Neural-network predictions for possibly hypothetical materials (not calculations).

We ran ML-r²SCAN on NdMnZn5Au6 (P42/mmc, No. 131) and found that its vibrational free energy at 200 K is -18.4 meV per atom.
We ran ML-r²SCAN on EuPt3Si (P4mm) and found that its stiffness coefficient c13 is 120 GPa.
When Ba5Sb4Te15 (P-3m1) is calculated with ML-r²SCAN, the largest phonon frequency in the Brillouin zone is 174 1/cm.
When Ni7Rh2Pt2 (P-1, No. 2) is calculated with ML-r²SCAN, the product of resistivity and electron mean free path along the least favourable axis is 11.4 ×10⁻¹⁶ Ω m².
When the interface between Rh(111) and Ta2B(101) is calculated with ML-r2SCAN+rVV10 (remark: this method failed a lab check), the equilibrium contact angle is 9 degrees.
We ran ML-r²SCAN on Y2Pd3Si5 (Ibam, No. 72) and found that its interband ε2 at 0.75 eV is 45.8.
We ran ML-r2SCAN+U on NiNb2Te2O10 (R32, No. 155) and found that its maximum spin moment within an atomic sphere is 1.73 μ_B.
When Nb3Ni2Sb3Os4 (P42/mcm, No. 132) is calculated with ML-r²SCAN, the transverse sound velocity is 2.49 km s⁻¹.
We ran ML-r²SCAN on Zr3Sc3Be3Co2Ni (Cm) and found that its interband ε2 at 0.75 eV is 52.
When MnCuO3 (P-4m2) is calculated with ML-r2SCAN+U shifted to the HSE06 gap, the real part of the complex refractive index at 589 nm is 3.10.
When SrLaGa4 (Immm, No. 71) is calculated with ML-r²SCAN, the interband ε2 at 1.5 eV is 18.2.
When La3Ir2Si3 (Cmcm, No. 63) is calculated with ML-r²SCAN, the product of resistivity and electron mean free path along the least favourable axis is 40.3 ×10⁻¹⁶ Ω m².